These calculated values have been blurred a little, so none is exact

crystal; symmetry; system; method; remark; result
corundum (aluminium oxide); -; (Cl_O–C_O) defect complex; approximate HSE06; "C_O–Cl_O(+5) may not be converged; C_O–Cl_O(+4) may not be converged; the host may rearrange around C_O–Cl_O(+4); the host may rearrange around C_O–Cl_O(+5)"; ε(5+/4+) − Ev 0.87 eV
low quartz (silicon dioxide); -; (As_Si–As_Si) defect complex; approximate HSE06; the host may rearrange around As_Si–As_Si(0); ε(2+/0) − Ev 2.33 eV
monoclinic zirconium oxide; No. 14; (Hᵢ–C_O) defect complex; approximate HSE06; "C_O–H_i(+7) may not be converged; C_O–H_i(+5) may not be converged"; ε(7+/5+) − Ev 1.53 eV
β-silicon nitride; -; (P_Si–Mg_Si) defect complex; approximate HSE06; -; ε(1-/3-) − Ev 4.26 eV